Machine-learning estimates (not calculations)

1. a-Ta₂O₅-ZnO-B₂O₃ (28.3 mol% Ta₂O₅ and 16.7 mol% B₂O₃, balance ZnO): ML-r2SCAN (remark: a learned potential made the glass) static dielectric constant 13.5